Estimates, from a fitted model

Columns: ML-estimated Debye temperature [kelvin]; ML-estimated enthalpy of formation [eV atom⁻¹]; ML-estimated point of fusion [kelvin]; ML-estimated mean atomic volume [Å³]
Ca2SBr2O3: 240, -2.36, 1041, 21
Pb0.08Sn0.92: 180, -0.04, 491, 28
ScPd1.25P0.5Sb0.5 [F-43m]: 270, -1.09, 1583, 17.5
MnH2: 530, -0.12, 1032, 7.6
CaB2Pd2 [I4/mmm]: 320, -0.48, 1575, 14.3
Bi0.363Pb0.847Te2: 150, -0.24, 845, 33
NdPtGe3 [I4mm]: 280, -0.76, 1499, 19.5
TbO6: 250, -1.16, 616, 14.5
Ir0.6499Sr0.0201Se2: 260, -0.41, 1363, 20
PrGaSb: 240, -0.92, 1381, 26
Ga2GeO5: 520, -2.16, 1732, 11.8
SrSb2Rh2: 200, -0.75, 1445, 22
MnAsS: 320, -0.60, 1193, 18.0
Ce0.89Fe3.92Ru0.08Sb12.02: 300, -0.22, 1205, 22
Mo0.6W0.4: 420, -0.04, 2952, 15.6
CsZn2As2: 230, -0.47, 1222, 25
CaSn3O: 220, -1.02, 930, 23
NaNiAs: 260, -0.41, 1096, 18.2
DyAl2Fe2Pd4: 290, -0.64, 1438, 15.6
SiNi2CSe2S4: 240, -0.37, 1012, 19.6
Ge3Sc: 370, -0.48, 1176, 18.0
CeNi4Ru: 340, -0.29, 1589, 14.1
YMo2SiC: 420, -0.51, 2176, 15.5
TaSe1.3Te0.7: 170, -0.74, 1510, 24
Sr0.9LaCu0.1NiO4: 400, -2.64, 1801, 12.9
Fe0.72Ni0.28: 400, -0.01, 1529, 12.0
Gd2MoRu2: 240, -0.22, 1535, 19.7
Pd(SbO3)2: 470, -1.37, 1547, 11.8
Tm2Ni21Cd6: 340, -0.18, 1393, 13.5
TaIr2C2 [Cc]: 300, -0.18, 2013, 11.7
BaIn5Rh2: 220, -0.51, 1202, 23
VAlCu2: 360, -0.11, 1317, 13.1